Estimated by a model fitted to DFT

We ran surrogate r2SCAN+rVV10 on Bi₂GeO₅ (100) (Cmc2₁) on top of MgIn₂S₄ (100) (Fd3̄m) and found that its work of separation is 1.06 J/m².

When Fm-3m ScAs(100) on Fm-3m BaO(100) is calculated with surrogate r2SCAN+rVV10 (remark: this method failed a lab check: work of separation), the work of separation is 1.27 J/m².

We ran surrogate r2SCAN+rVV10 on NbB₂ (112̄0) (P6/mmm) on top of FeCo (110) (Pm3̄m) and found that its work of separation is 4.34 J/m².

When MoS₂ (0001) (P6₃/mmc) on top of SrTa₂O₆ (100) (Pnma) is calculated with surrogate r2SCAN+rVV10, the work of separation is 0.34 J/m².

When Na₂Te (110) (Fm3̄m) on top of KI (110) (Fm3̄m) is calculated with surrogate r2SCAN+rVV10, the work of separation is 0.46 J/m².

When Sc₂C (0001) (P3̄m1) on top of NiAs (101̄0) (P6₃/mmc) is calculated with surrogate r2SCAN+rVV10, the work of separation is 3.23 J/m².

We ran surrogate r2SCAN+rVV10 on I4/mmm Pt2Si(101) on Fm-3m TiC(100) and found that its work of separation is 2.14 J/m².

We ran surrogate r2SCAN+rVV10 on MgO (100) (Fm3̄m) on top of PbSe (110) (Fm3̄m) and found that its work of separation is 0.48 J/m².

When Rh (001) on top of Y₂Si₂O₇ (110) is calculated with surrogate r2SCAN+rVV10 (remark: this method failed a lab check: a work of adhesion's change between two substrates), the work of separation is 1.34 J/m².

We ran surrogate r2SCAN+rVV10 on Ti₃InN (111) (Pm3̄m) on top of B₁₃C₂ (011̄2) (R3̄m) and found that its work of separation is 4.87 J/m².

When Ta₄N₅ (100) (I4/m) on top of GdSb (100) (Fm3̄m) is calculated with surrogate r2SCAN+rVV10, the work of separation is 2.13 J/m².

We ran surrogate r2SCAN+rVV10 on Fm-3m Pb(111) on Fm-3m TaN(100) and found that its work of separation is 1.14 J/m².

When Ca (001) on top of HfC (001) is calculated with surrogate r2SCAN+rVV10 (remark: this method has passed no lab check, and failed one on pairs that react), the work of separation is 1.58 J/m².

We ran surrogate r2SCAN+rVV10 on AlInAs₂ (001) (P4̄m2) [zincblende (100)] on top of Bi₂OS₂ (001) (P4/nmm) and found that its work of separation is 0.63 J/m².

When Ga (010) on top of diamond-structured C (001) is calculated with surrogate r2SCAN+rVV10 (remark: this method failed its lab check), the work of separation is 2.34 J/m².

When FeRh (110) (Pm3̄m) on top of Cu₂SiS₃ (010) (Cc) is calculated with surrogate r2SCAN+rVV10 (remark: this method failed a lab check: work of separation), the work of separation is 2.07 J/m².